Estimated by a model fitted to DFT

{"formula": "4H-SiC", "case": "As on C's site next to C on Si's site", "xc": "ML-predicted HSE06", "remark": "shallow levels aren't counted", "+1/0 transition level relative to the CBM (downward) [eV]": 0.14}
{"formula": "diamond cubic Si", "sg": "Fd-3m", "case": "F on Si's site next to N on Si's site", "xc": "estimated HSE06", "remark": "shallow levels aren't counted", "+2/+1 charge-state transition energy above the VBM [eV]": 0.33}
{"formula": "HfSiO4", "sg": "I41/amd", "case": "Na-on-Hf substitution as a nearest neighbour of Ga on the Si sublattice", "xc": "ML-estimated HSE06", "binding energy (positive if they attract) (Fermi level at the valence band's top) [eV]": 0.33}
{"formula": "α-Al2O3", "case": "Se_O substitution beside cadmium in place of one aluminum atom", "xc": "surrogate HSE06", "binding energy of the neutral pair [eV]": 1.8}